Q: What does ML-r²SCAN+D3 give for a-Se-Si-As (27 at.% Si and 19 at.% As, balance Se) (remark: a learned potential made the glass)?
A: The estimated electronic band gap ignoring tail states is 2.10 eV.

Q: What does ML-r²SCAN+rVV10 with HSE06 band edges give for Sn substituting for In (Sn_In) in tetragonal AgCd2InSe4 (space group #121) (remark: further charges may be stable)?
A: The donor level (+1/0) above E_v is 1.19 eV.

Task: estimate the ML-r²SCAN+rVV10 result for monolayer PdSe2 on ZrN(100).
Answer: unrelaxed separation energy per unit area 3.03 J/m²

Q: What does ML-r2SCAN meta-GGA give for hexagonal Hf3CoGa3Ge2 (space group #189)?
A: The G-modulus is 57 GPa.